Surrogate-model predictions

Within surrogate HSE06, a complex of an In_C substitution and a Li atom at an interstitial site in 3C-SiC is found to have a binding energy (positive if they attract) (In_C(0) + Li_i(+1) → In_C–Li_i(+1)) of 0.64 eV.